Calculated results with some random noise added

We ran approximate HSE06 on a F atom occupying an O site paired with a missing Al atom in theta-Al2O3 and found that its binding energy (positive if they attract) (F_O(+1) + v_Al(-2) → F_O–v_Al(-1)) is 2.39 eV.

When the first-neighbour pair formed by one F atom in an interstitial position and one C atom in place of a host O atom in monoclinic HfO2 (space group P21/c) is calculated with approximate HSE06 (remark: C_O–F_i(+1) can rearrange into a lower defect; C_O–F_i can rearrange into a lower defect; F_i can rearrange into a lower defect), the binding energy (attraction positive) for C_O(+2) + F_i(-1) → C_O–F_i(+1) is 2.14 eV.

When a complex of a La_Zr substitution and a W_Hf substitution in HfZrO4 (space group Pc) (an ordered alloy) is calculated with approximate HSE06, the distance of the +2/+1 level below the conduction band is 5.13 eV.

When Ge replacing a Si atom beside Be on the Si site in 4H-SiC (space group P63mc) is calculated with approximate HSE06, the binding energy with the Fermi level at the conduction band's bottom is 0.06 eV.

When Sb on the Si sublattice next to a single C interstitial in diamond cubic Si (space group Fd-3m) is calculated with approximate HSE06, the +2/+1 ionization level above the VBM is 0.01 eV.

We ran approximate HSE06 on a Ga_Zr substitution next to N on the O site in monoclinic ZrO2 and found that its binding energy (positive if they attract) (Ga_Zr(-1) + N_O(+5) → Ga_Zr–N_O(+4)) is 2.34 eV.

We ran approximate HSE06 on P on the N sublattice immediately neighbouring the C_N substitutional defect in wurtzite GaN and found that its energy lowering upon pairing, C_N(0) + P_N(+1) → C_N–P_N(+1) is 1.3 eV.

We ran approximate HSE06 on N substituting for O as a nearest neighbour of Sr occupying one La site in A-type La2O3 (remark: the host may rearrange around N_O–Sr_La(+2); the host may rearrange around N_O(+3); N_O(+3) may not be converged) and found that its binding energy (positive if they attract) (N_O(+3) + Sr_La(-1) → N_O–Sr_La(+2)) is 0.85 eV.